| compound | theory | interface energy [J/m²] |
|---|---|---|
| zinc selenide (110)/Nb6C5 interface | ML-r2SCAN | 1.07 |
| ReSi on ZnSe(001) | ML-r2SCAN | 1.77 |
| SiGe(100)/YIr interface | ML-r2SCAN | -0.12 |
| aluminum arsenide (110)/dirhodium phosphide interface | ML-r2SCAN | 0.90 |
| Ga2AsSb(001)/Nb4N5 interface | ML-r2SCAN | 1.52 |
| Pd2Si on 3C-SiC(001) | ML-r2SCAN | 1.65 |
| F-terminated diamond(100)/MgGa2 interface | ML-r2SCAN | -3.26 |
| In2AsP(001)/Sc5Si3 interface | ML-r2SCAN | -0.71 |